Estimates from a network trained on simulations (not first-principles results):

## RbLiSc2Te4 [P-3m1]
ML-r²SCAN+rVV10 results
incompressibility: 38.0 GPa

## trigonal Rb2PtC2 (10-10) on top of tetragonal YPO4 (110), lattice match 2
ML-r²SCAN+rVV10 results
remark: this method failed a lab check
work of separation (WoS): 0.21 J/m²

## BaCaGe2O6 [P4/mmm]
ML-HSE06 results
estimated bandgap: 1.96 eV

## amorphous Mg2Dy2O5 on GaN
ML-r²SCAN with hybrid band edges results
remark: a learned potential made the glass; this method failed a lab check; 4f levels left out
CBO (Mg2Dy2O5 relative to GaN): 1.13 eV

## Sr2SiGePb2O10 [P4/mmm]
ML-HSE06, on the structure from r²SCAN+U results
ε∞: 3.82

## LiHfO4·3H2O [P63mc]
ML-HSE06 results
ε∞: 2.62

## Cu2SeO4 [C2/c]
ML-r2SCAN results
εs: 8.5

## ErAs on GaN(10-10)
ML-r2SCAN results
specific interface energy γi: 1.43 J/m²

## MgHf2V3C6(100) surface [P1]
ML-r2SCAN results
r2SCAN-calculated adsorption energy E_ads for COOH: -1.43 eV

## amorphous Co4Hf28Mo64W4
ML-r2SCAN results
remark: a learned potential made the glass
density: 11.69 g/cm^3

## Au11Ge6 [Amm2], neutral Au vacancy, Au-rich
ML-PBEsol results
ΔEf: 0.18 eV

## Os(0001) on TiO2(110) (brookite structure)
ML-r²SCAN+rVV10 with HSE06 band edges results
Schottky barrier height for electrons: 0.59 eV

## SrMgVF6 [Cccm]
ML-r²SCAN+U results
remark: without LO-TO splitting
highest-frequency Γ mode without LO–TO splitting: 527 cm⁻¹

## amorphous Ta0.84Al0.11Sr0.05O2.315
an ML model of a learned potential results
density: 6.09 g/cm^3

## WTa4B6 [Cmmm], (111) surface
ML-r2SCAN results
vacuum work function: 4.37 eV

## RbLaTa2O7 [P4122]
ML-PBEsol results
incompressibility: 138 GPa

## Ba0.5Sr0.5Zr0.5Sn0.5O3/Ba0.5Pb0.5Zr0.5Hf0.5O3 on Ba0.5Pb0.5Zr0.5Hf0.5O3(001)
an ML model of a dielectric-dependent hybrid+SOC results
remark: this method failed a lab check
CBO (Ba0.5Pb0.5Zr0.5Hf0.5O3 − Ba0.5Sr0.5Zr0.5Sn0.5O3): -1.09 eV

## As2Te2S in bilayer form
ML-r²SCAN+rVV10 results
remark: this method failed a lab check
reversible work of separation per unit interface area: 0.326 J/m²

## Ba3Ca2B8O20 [Pbam], temperature: 300
ML-r2SCAN results
isotropic average of the lattice thermal conductivity tensor at 300 K without isotopic disorder (phonon Boltzmann equation, r2SCAN meta-GGA): 1.68 W/mK

## Nb5Ru [Cmmm]
ML-r2SCAN results
estimated bandgap: 0.00 eV

## Sr3IrCu2Sn3 [P42/mcm]
ML-r2SCAN results
intrinsic resistivity at 300 K: 42.8 μΩ cm

## amorphous SiMgOxNy (Si:Mg = 95:5, O:N = 35:65)
ML-r²SCAN with HSE06's shift results
remark: a learned potential made the glass; this method failed a lab check
estimated optical band gap (Tauc): 4.92 eV

## orthorhombic SrCO3 (100) on top of tetragonal NbP (001), lattice match 3
ML-r²SCAN+rVV10 results
remark: this method failed a lab check
work of separation (WoS): 1.50 J/m²

## Cr3GaN [I4/mcm], neutral Cr vacancy, Cr-rich
ML-r2SCAN results
ΔEf: 0.93 eV